We used a machine-learned model to estimate what the named method would give for every value below; these are not calculations or measurements. Some random noise has been added.

The pair binding energy (positive = bound) for neutral pair from neutral constituents for Mg on Ga's site next to interstitial Cu in wurtzite GaN (P63mc), according to ML-estimated HSE06, is 3.32 eV.
For an extra iron atom between lattice sites at the interface of Ti5Ge3 (Mn5Si3 type) on SiGe (110) (remark: an idealized interface), the bulk-to-interface transfer energy (dopant energy at the best interface site minus that in the semiconductor) at the ML-estimated r2SCAN level of theory is about -1.73 eV.
The ML-estimated HSE06 binding energy (neutral defects, energy cost of separating the pair) for the vacancy-aluminum pair (V_Si–Al_Ge) in zincblende Si0.5Ge0.5 (F-43m, cubic, alloy with ordered site occupancy) is about 1.48 eV.
[ML-estimated HSE06] The capture energy (drop in energy on adding one neutral interstitial to the neutral cluster) for an interstitial chlorine atom bound to the Al3V complex in diamond-cubic germanium (Fd-3m, no. 227) is about 4.67 eV.
[ML-estimated r2SCAN] The relaxed separation work (lower of the values for leaving the impurity on the film or on the substrate) for Sb (0001) on fluorite-structured SrF2 (111) with an amount of chlorine equivalent to 1.75 ML where the two meet (remark: not checked against measurements) is 0.20 J/m^2.
For reference, the ML-estimated HSE06 total binding energy (fully separated minus clustered, neutral charge states throughout) for a vacancy whose nearest neighbours include two C and two B in Si is 2.2 eV.
Evaluating the relaxed adhesion energy (work per area to split the interface, minimized over which surface keeps the impurity) for Ta (110) on anti-rutile-structured Ti2N (111) with 2.3 atoms of aluminum per square nanometre between them (remark: not checked against measurements) with ML-estimated r2SCAN gives about 3.0 J/m^2.
Based on ML-estimated r2SCAN, the relaxed separation energy per unit area for the W (110)/Mn5Si3-structured Ti5Si3 (10-10) stack with carbon at 0.32 monolayer coverage between the layers (remark: not checked against measurements) is estimated at about 4.6 J/m^2.
Evaluating the pairing energy for neutral pair from neutral constituents (isolated defects minus complex) for Sc on Al's site next to Sn on Al's site in theta-Al2O3 (C2/m) with ML-estimated HSE06 gives about 0.5 eV.
In ML-estimated HSE06, the neutral-interstitial binding energy associated with niobium at an interstitial site trapped by the B4V complex in diamond cubic Si (Fd-3m) is about 4.01 eV.
For the total complex binding energy (summed formation energies of the neutral constituents minus that of the neutral cluster) for a monovacancy with one Zn and two Al substituted in its first shell in diamond-cubic Ge (Fd-3m), the ML-estimated HSE06 value is about 1.9 eV.
For an extra fluorine atom between lattice sites at the buried interface of AuZn (relaxed from COD 1510322)-covered Si (110) (remark: an idealized interface), ML-estimated r2SCAN gives the best-site segregation energy as -1.3 eV.
